Predictions of a model fitted to DFT for possibly hypothetical materials (not first-principles results):

With ML-r2SCAN+rVV10, we obtain for CeC2N4 (Pbcn) a cell volume per atom of 15 Å3/atom.

With ML-r2SCAN, we obtain for Pt3GaCa2Ge4 (P-4m2) a reflectivity at 650 nm of 57 %.

With ML-r2SCAN+rVV10, we obtain for S6AsRu5 (C2/m) a DOS at E_F of 0.30 per eV per atom.

With ML-r2SCAN, we obtain for V18Zr12C5Se25 (C2/m) an interband contribution to ε_2 at 2 eV of 14.

With ML-r2SCAN, we obtain for Zn12Sc2Mg (R3m) a characteristic Debye temperature Θ of 372 K.

Calculations on K3Sb2Br9 (P4/mnc) with ML-r2SCAN+rVV10 yield a predicted lowest direct bandgap including spin-orbit interaction of 2.0 eV.

With ML-r2SCAN, we obtain for Mg5SrY4 (P4/mmm) a DOS at the Fermi level of 0.9 per eV per atom.

With ML-r2SCAN, we obtain for Fe2CrSc (P1) an interband contribution to ε_2 at 0.5 eV of 66.

Calculations on BiBO3 (Cmcm) with ML-HSE06 yield a predicted E_g (direct) of 4.1 eV.

Calculations on Ga2CuPdSr (P4/nmm) with ML-r2SCAN (remark: probably metallic, and in good metals electrons carry most of the heat) yield a κ_ph,min of 0.62 W/(m K).

Calculations on Au2ZnAlSe4 (I-42m) with ML-r2SCAN yield a bulk modulus divided by modulus of rigidity of 4.7.

Calculations on Ga2Pt4Ba3 (C2/m) with ML-r2SCAN yield a reflectivity at 550 nm of 44 %.